We used a machine-learned model to estimate what the named method would give for every value below; these are not calculations or measurements. Some random noise has been added.

The segregation energy (minimum dopant energy over interface sites minus its energy within the semiconductor) obtained with estimated r2SCAN for interstitial Cr at the boundary between SiGe(110) and a film of NiSi (remark: an idealized interface) is -2.2 eV.
In the estimated r2SCAN description of the C interstitial at the Si(111) face beneath a layer of Re (hcp) (remark: an idealized interface), the segregation energy (dopant energy at the best interface site minus that inside the semiconductor) is about -2.2 eV.
Our estimated r2SCAN estimate of the best-site segregation energy (interface minus semiconductor interior) for an interface between Nb2Se and Si(001) containing one Cr atom in an interstitial position (remark: an idealized interface) is -1.3 eV.
The estimated HSE06 value of the binding energy (separated minus paired, all defects neutral) for the Al-on-Ga substitution next to one F atom in place of a host As atom in zinc-blende GaAs is 1.1 eV.
The estimated HSE06 number for the pairwise binding energy of one C atom in an interstitial position and an extra Ni atom between lattice sites on neighbouring sites in SiGe (F-43m) (remark: all defects neutral) is about 1.4 eV.
Here the neutral complex binding energy for a defect pair in silicon with the Na-on-Si substitution next to substitutional C on the Si site is given by estimated HSE06 as about 1.4 eV.
The entry for one Hf atom in an interstitial position placed at the Cr3Si-on-SiGe(110) interface (remark: an idealized interface) records the estimated r2SCAN bulk-to-interface segregation energy as -3.3 eV.
